A fitted model's guesses

According to ML-r2SCAN meta-GGA, LaMgSiN (P4/nmm) has a predicted E<sub>g</sub> of 0.00 eV.

At the ML-r2SCAN meta-GGA level, Mn3Zn7Co14 (Cm) shows a plasma frequency of 4.52 eV.

According to ML-r2SCAN meta-GGA, the Ru_Zn + Zn_Ru antisite pair in Gd<sub>6</sub>Zn<sub>6</sub>Ni<sub>2</sub>IrRu (Pmm2, #25) (charge: 0) has a formation energy of a pair of neighbouring anti-site defects of 0.55 eV.

At the ML-r2SCAN+rVV10, without spin-orbit coupling, averaged at 300 K, over all directions level, RbGd(NH2)4 (C2/c) shows a mean hole effective mass m<sub>h</sub>* of 6.4 m0.